Y4Pd2Ga (R-3m) | ML-r²SCAN | resistivity times mean free path along best axis: 19.9 ×10⁻¹⁶ Ω m²
Sr6In14Te5S20 (C2) | ML-r2SCAN+rVV10 | Young's modulus: 40.8 GPa
Ti4Sb2Hg (I4/mmm) | ML-r²SCAN | sunlight absorbed by an opaque piece: 47.5 %
MgRh2Ag2 (Pm-3m) | ML-r²SCAN | interband ε2 (1 eV): 30.3
CaS(100) (Fm-3m) deposited on RbCaF3(110) (Pm-3m) | ML-r2SCAN+rVV10 | interface dipole: 0.36 eV
Ca2V2O7(100) (P-1) deposited on CaZn2P2(0001) (P-3m1), fit 2 | ML-r2SCAN+rVV10 | interface dipole: -0.51 eV
Cd3Se2S (Cmc21) | ML-r2SCAN+rVV10 | elastic constant (C66): 12.7 GPa
amorphous Sn51Zr38In11 oxide | ML-r2SCAN with HSE06's shift (remark: a learned potential made the glass; this method failed a lab check) | refractive index at 633 nm: 2.091
CsLi2Sb (Fm-3m) | ML-r²SCAN | universal anisotropy index: 1.52
Ba6Si2Sn2P3W (P1) | ML-r²SCAN | minimum lattice thermal conductivity: 0.399 W/(m K)
SbTe2 (P3m1) | ML-r²SCAN | zero point energy: 16.4 meV/atom
Sc3Cu5Al6 (Pmmn) | ML-r²SCAN | magnetisation: 0.031 T
Mg2BeS3 (Imm2) | ML-r2SCAN shifted to the HSE06 gap | birefringence at 589 nm: 0.0191
CaWB12 (Fm-3m) | ML-r²SCAN | resistivity times mean free path: 29.4 ×10⁻¹⁶ Ω m²
LuInNpO6 (P-31c) | ML-r²SCAN | hole density of states mass: 29.8 m_e
Fe5VRu6 (Immm) | ML-r²SCAN | reflectance (633 nm): 63.1 %